These calculated values have been blurred a little, so none is exact

## HfO2 (Pca21), C on O's site
approximate hybrid DFT (HSE06) results
(−/+) defect level above the top of the valence band: 2.84 eV

## α-Al2O3, Y-Zr pair (Y_{Al}–Zr_{Al})
approximate hybrid DFT (HSE06) results
(0/+) defect level above the top of the valence band: 5.92 eV